| Formula | Functional | Remark | Electron barrier from the first layer into the second [eV] |
|---|---|---|---|
| β-(Al0.25Ga0.75)2O3/β-(Al0.75In0.25)2O3 heterojunction, (001) orientation, at the in-plane lattice constant of β-AlIn0.5Ga0.5O3 | an ML model of a dielectric-dependent hybrid + spin-orbit coupling | this method failed a lab check | 0.47 |
| BaSn0.75Ge0.25O3/SrZrO3 heterojunction, (001) orientation, at the in-plane lattice constant of PbSn0.75Ti0.25O3 | an ML model of a dielectric-dependent hybrid + spin-orbit coupling | this method failed a lab check | 3.31 |
| K0.5Ag0.5TaO3/Sr0.5Pb0.5SnO3 heterojunction, (001) orientation, at the in-plane lattice constant of K0.5Ag0.5TaO3 | an ML model of a dielectric-dependent hybrid + spin-orbit coupling | this method failed a lab check | 0.20 |
| K0.5Ag0.5TaO3/NaNbO3 heterojunction, (001) orientation, at the in-plane lattice constant of Ba0.5Pb0.5Zr0.5Ge0.5O3 | an ML model of a dielectric-dependent hybrid + spin-orbit coupling | this method failed a lab check | -0.49 |
| BaTiO3/La0.5Bi0.5ScO3 heterojunction, (001) orientation, at the in-plane lattice constant of KNbO3 | an ML model of a dielectric-dependent hybrid + spin-orbit coupling | this method failed a lab check | 1.33 |
| β-Al1.25In0.25Ga0.5O3/β-(Al0.375Ga0.625)2O3 heterojunction, (−201) orientation, at the in-plane lattice constant of β-Al0.75Ga1.25O3 | an ML model of a dielectric-dependent hybrid + spin-orbit coupling | this method failed a lab check | -0.16 |
| β-AlIn0.5Ga0.5O3/β-Al0.5In0.5GaO3 on β-AlGaO3(010) | an ML model of a dielectric-dependent hybrid + spin-orbit coupling | this method failed a lab check | -0.13 |
| Sr0.5Ca0.5Zr0.25Ti0.75O3/KTa0.5Sb0.5O3 heterojunction, (001) orientation, at the in-plane lattice constant of KTa0.5Sb0.5O3 | an ML model of a dielectric-dependent hybrid + spin-orbit coupling | this method failed a lab check | 0.60 |
| La0.5Bi0.5Al0.75Sc0.25O3/BiGaO3 on LaAlO3(001) | an ML model of a dielectric-dependent hybrid + spin-orbit coupling | this method failed a lab check | -0.06 |
| β-(In0.25Ga0.75)2O3/β-AlIn0.25Ga0.75O3 heterojunction, (001) orientation, at the in-plane lattice constant of β-Al0.75Ga1.25O3 | an ML model of a dielectric-dependent hybrid + spin-orbit coupling | this method failed a lab check | 0.94 |
| β-(Al0.75Ga0.25)2O3/β-Al1.25In0.5Ga0.25O3 heterojunction, (−201) orientation, at the in-plane lattice constant of β-Al1.25Ga0.75O3 | an ML model of a dielectric-dependent hybrid + spin-orbit coupling | this method failed a lab check | -0.80 |
| β-(Al0.625Ga0.375)2O3/β-(In0.125Ga0.875)2O3 heterojunction, (−201) orientation, at the in-plane lattice constant of β-Ga2O3 | an ML model of a dielectric-dependent hybrid + spin-orbit coupling | this method failed a lab check | -1.08 |
| β-(In0.25Ga0.75)2O3/β-Ga2O3 heterojunction, (010) orientation, at the in-plane lattice constant of β-Ga2O3 | an ML model of a dielectric-dependent hybrid + spin-orbit coupling | this method failed a lab check | 0.50 |
| KTa0.5Sb0.5O3/Sr0.5Ca0.5Sn0.25Ti0.75O3 heterojunction, (001) orientation, at the in-plane lattice constant of LaAl0.25Sc0.75O3 | an ML model of a dielectric-dependent hybrid + spin-orbit coupling | this method failed a lab check | -0.61 |
| La0.5Bi0.5ScO3/SrZr0.5Sn0.5O3 heterojunction, (001) orientation, at the in-plane lattice constant of Ba0.5Pb0.5Hf0.75Sn0.25O3 | an ML model of a dielectric-dependent hybrid + spin-orbit coupling | this method failed a lab check | 1.55 |
| β-Al1.25In0.25Ga0.5O3/β-AlIn0.5Ga0.5O3 heterojunction, (010) orientation, at the in-plane lattice constant of β-Al0.5In0.5GaO3 | an ML model of a dielectric-dependent hybrid + spin-orbit coupling | this method failed a lab check | -0.60 |